About these data: all values are estimated by a machine-learned model of the named method and are neither calculated nor measured. Some random noise has been added.

The segregation energy (best interface site versus semiconductor bulk, negative values favour pile-up) that ML-r²SCAN assigns to Zr5Te4 (relaxed from COD 8101423) on Si(110) with C substituting for Si at the interface (remark: an idealized interface) is about -1.8 eV.
If you need the film-substrate work of separation (including relaxation, with the impurity remaining on the surface where it is more stable) for Ru(0001) bonded to baddeleyite-type HfO2(001) with 12.6 atoms of P per square nanometre in between (remark: this method failed a lab check: a work of adhesion's change between two substrates), ML-r2SCAN+rVV10 gives 0.67 J m⁻².
Result for the N_Si–Fe_i center in diamond cubic silicon, ML-HSE06 level, binding energy (positive if they attract) (between neutral defects): 1.5 eV.
Our ML-r²SCAN estimate of the interfacial dopant segregation energy for an extra Mo atom between lattice sites at the interface that SiGe(001) forms with TiN (remark: an idealized interface) is -1.7 eV.
Turning to an overlayer of Cu(111) on B-ended ZrB2(0001) with a sheet density of 4.9e14 F atoms per cm² at the buried interface (remark: not checked against measurements), the ML-r²SCAN work of separation (relaxed separated slabs minus the joined interface, per unit area, with the impurity on its preferred side) amounts to 1.6 J m⁻².
Density functional theory with ML-HSE06 puts the pair binding energy for neutral pair from neutral constituents (positive = bound) for the complex formed by Se at the Ge position and a Ge vacancy defect in zinc blende Si0.5Ge0.5 (ordered alloy) at about 2.6 eV.
Evaluating the work of separation after relaxation for Tl(0001) deposited over 6.7e14 atoms/cm² of Cl on OsB2(110) (remark: not checked against measurements) with ML-r²SCAN gives about 0.3 J m⁻².
For the relaxed work of separation (cost per unit area of detaching the film, with the impurity on the more favourable face) for the interface between W(110) and MoSi2(101) containing Cl at an areal density of 8.6 nm^-2 (remark: this method has passed no lab check, and failed one on pairs that react), the ML-r2SCAN+rVV10 value is about 0.52 J m⁻².
What does ML-HSE06 give for the pairing energy (positive if bound) for neutral defects of tellurium on the oxygen site next to bismuth on the oxygen site (Te_O–Bi_O) in o-HfO2 (Pca21)? 1.9 eV.
The table lists the ML-HSE06 Eb for neutral pair from neutral constituents (isolated defects minus complex) for a pair made of interstitial lithium and a niobium dopant on a germanium site in zinc-blende SiGe (F4̄3m, #216, alloy with ordered site occupancy) as 0.7 eV.
Based on ML-r2SCAN+rVV10, the separation energy per unit area (after relaxation, impurity kept on the side that minimizes the energy) for Co(0001) on TiO2-ended SrTiO3(001) with 1.1e15 H atoms per square centimetre between them (remark: this method failed a lab check: a work of adhesion's change between two substrates) is estimated at 0.6 J m⁻².
Entry for a substitutional Mg atom at the Si(001) face beneath a layer of Hf2Cu (remark: an idealized interface): ML-r²SCAN interfacial segregation energy (energy at the preferred interface site, taking the semiconductor interior as zero) = -3.3 eV.
The table lists the ML-r²SCAN work of adhesion (energy per area to part the interface into relaxed surfaces, leaving the impurity where the energy is lower) for the Rh(001)/baddeleyite-type HfO2(-111) junction incorporating F impurities at 9.2e14 cm⁻² (remark: not checked against measurements) as about 1.30 J m⁻².
The segregation energy (energy change on moving the dopant from inside the semiconductor to its most stable interface site) for the Co_i defect at the Si(110) face beneath a layer of TiIr (remark: an idealized interface), according to ML-r²SCAN, is about -2.2 eV.
As for an interface between AuZn (relaxed from COD 1510322) and Si(110) containing the In_Si substitutional defect (remark: an idealized interface), the solute segregation energy (energy with the dopant at its preferred interface site less that with it in the semiconductor) with ML-r²SCAN comes out at about -1.22 eV.
Our ML-HSE06 estimate of the binding energy (positive if they attract) (between neutral defects) for In-site Mg neighboring an interstitial Ag atom in zinc-blende indium phosphide (F-43m, cubic) is 1.7 eV.
If you need the segregation energy (negative when the best interface site is more stable than a site inside the semiconductor) for the Zr5Ge3/Si(111) heterointerface hosting Bi on a host lattice site (remark: an idealized interface), ML-r²SCAN gives about -1.12 eV.
Method: ML-HSE06; property: binding energy of the complex for neutral defects (isolated defects minus complex); structure: substitutional tin neighboring substitutional tantalum (SnSi–TaSi) in diamond cubic silicon; value: 0.7 eV.
